Neural-network predictions for materials that may not exist:

Q: What does ML-DFT-HSE06 give for a (001) slab of Cs₂CrO₅ (Pnma) (from the bulk band edges)?
A: The ionization energy is 5.94 eV.